| Formula | Space group | System | Theory | Remark | Result |
|---|---|---|---|---|---|
| Ag$_3$NpS$_4$ | P2/c, No. 13 | - | ML-r2SCAN shifted to the HSE06 gap | - | Δn(589 nm) 0.5 |
| (010)-oriented ZnCoTa$_2$O$_7$ surface | P2$_1$/c, No. 14 | from the bulk band edges | ML-HSE06 | - | CBM depth below vacuum 3.3 eV |
| Cs$_2$NiBi$_2$ | Cmcm, No. 63 | - | ML-r2SCAN+rVV10 and r2SCAN | - | highest LO frequency of the IR-active modes 225 1/cm |
| Cu$_2$HgGeS$_4$ | Pmn2$_1$, No. 31 | Cl atom occupying a S lattice site | ML-DD-RSH-CAM | further charges may be stable | (-1/0) level's depth below the conduction band minimum 0.1 eV |